Values estimated by a neural network

ML-r²SCAN with HSE06 band edges gives P vacancy in ZnHgSi2P4 (I-4) (remark: further charges may be stable) a (0/1−) defect level above the top of the valence band of 0.93 eV.